formula & space group & system & method & monoisotopic lattice thermal conductivity [W/(m K)] \\
\hline
Ba₂CaBi₂ & Pnma, No. 62 & temp. 300 K & ML-r²SCAN+rVV10 & 0.52 \\